Approximate values: calculated results with some random noise added.

Using approximate HSE06 + spin-orbit coupling, we find that the n-SBH change for Sb for Si in plane 1 (site 1, with 1 Ni and 3 Si as neighbours) at a contact of amorphous Ni0.50Si0.50 on Si, sample 4 is -0.3 eV.
The predicted pairing energy (neutral defects, > 0 is attractive) for the complex formed by Ge incorporated on the Al sublattice and Y incorporated on the Al sublattice in aluminum nitride AlN, using approximate hybrid DFT (HSE06), is about 0.24 eV.
Within the approximate r2SCAN+rVV10 with HSE06 band edges approximation, the conduction-band edge of the film above that of the substrate for the MnTe(11-20) (P6<sub>3</sub>/mmc)/CaCN<sub>2</sub>(11-20) (R-3m) heterointerface takes the value -1.52 eV.
Here the segregation energy normalized by the number of defects for the O-doped Mo Σ5(310) grain boundary (interstitial site 1, 2× cell) is given by approximate HSE06 (VASP, on a learned potential's structure, coarse mesh) as about -2.07 eV.
In this work, the metastable transition level (7+/6+) above E<sub>v</sub> for the complex formed by C incorporated on the O sublattice and H in an interstitial position in monoclinic HfO<sub>2</sub> (remark: C_O–H_i(+7) may not be converged) at the approximate DFT (r2SCAN) level is 1.4 eV.
According to approximate hybrid DFT (HSE06), the transition level (2-/4-) below E<sub>c</sub> for Mg on Hf's site next to Sr on Hf's site in monoclinic HfO2 (P21/c) (remark: the host may rearrange around Mg_Hf–Sr_Hf(-2); Mg_Hf–Sr_Hf(-4) may not be converged) equals about 3.27 eV.
For the bulk-to-interface segregation energy ΔE<sub>seg</sub> (AlAs bulk reference) for Ge_Al or Ge_Ga at the AlAs/GaAs(001) interface (sheet concentration of 0.78×10¹⁴ atoms/cm²), the approximate DFT (r2SCAN) value is -0.04 eV.
